# Output of a DFT surrogate for materials that may not exist

With ML-r²SCAN+rVV10, we obtain for PdGa(100) on an Er(0001) substrate (remark: this method failed a lab check) an interfacial work of separation of 3.1 J m-2.
With ML-r²SCAN+rVV10, we obtain for SiB₃(110) on an YGe(010) substrate (remark: this method failed a lab check) an interfacial work of separation of 2.6 J m-2.
With ML-r²SCAN+rVV10, we obtain for KErTe₂(112̄0) on a ZnSe(100) substrate (remark: this method failed a lab check) an interfacial work of separation of 0.6 J m-2.
Calculations on ScF₃(110) on an AlGa₃N₄(010) [wurtzite (11-20)] substrate with ML-r²SCAN+rVV10 (remark: this method failed a lab check) yield an interfacial work of separation of 1.4 J m-2.
With ML-r²SCAN+rVV10, we obtain for TmTl(110) on an Ir(100) substrate (remark: this method failed a lab check) an interfacial work of separation of 4.7 J m-2.
Calculations on Cu₂SnS₃(010) on a KNdTe₂(0001) substrate, coincidence cell 2 with ML-r²SCAN+rVV10 (remark: this method failed a lab check) yield an interfacial work of separation of 0.3 J m-2.
With ML-r²SCAN+rVV10, we obtain for Im-3m Ta(110) on R-3c TeO3(0001) (remark: this method failed a lab check) an interfacial work of separation of 7.0 J m-2.
Calculations on Pt₆Si₅(001) on an YOF(0001) substrate with ML-r²SCAN+rVV10 (remark: this method failed a lab check) yield an interfacial work of separation of 0.5 J m-2.
With ML-r²SCAN+rVV10, we obtain for Pn-3m SiC2N4(110) on Pnma PbCl2(001) (remark: this method failed a lab check) an interfacial work of separation of 0.3 J m-2.
Calculations on P-3m1 Ni2In3(01-11) on I-42d CuGaS2(110) with ML-r²SCAN+rVV10 (remark: this method failed a lab check) yield an interfacial work of separation of 1.0 J m-2.
With ML-r²SCAN+rVV10, we obtain for CuSe₂(010) on a TlInS₂(101̄0) substrate, coincidence cell 2 (remark: this method failed a lab check) an interfacial work of separation of 0.3 J m-2.
Calculations on Pm-3m LiTl(111) on Fm-3m LaH2(110) with ML-r²SCAN+rVV10 (remark: this method failed a lab check) yield an interfacial work of separation of 1.2 J m-2.